# Values estimated by a neural network

[ML-DFT-r2SCAN] RbAgIrF6 (P-31c): hole mass (in the ab plane) = 13.6 m_e
[ML-DFT-r2SCAN] Ba7Ca4Au (Cm): resistivity times mean free path = 68 ×10⁻¹⁶ Ω m²
[ML-DFT-r2SCAN] Ag2InPd2Hg (P-3m1): daylight through a 10 nm film = 47.8 %
[ML-r²SCAN+U] AlSeO4F (P321), absolute temperature 300 K: median speed (heat carriers) = 3.15 km/s
[ML-DFT-r2SCAN] HfAcKO4 (I4mm), absolute temperature 300 K: heat capacity weighted anharmonic linewidth percent of frequency = 4.42
[ML-DFT-r2SCAN] Ta3ScO9 (P2_1/m): density = 7.67 g/cm³
[ML-r²SCAN+rVV10 shifted to the HSE06 gap] GaTl2KI4 (P2/m): refractive index at 589 nm = 2.48
[ML-DFT-r2SCAN] B4CoSe (R3m): size of the spin polarisation at Fermi level = 1.9 %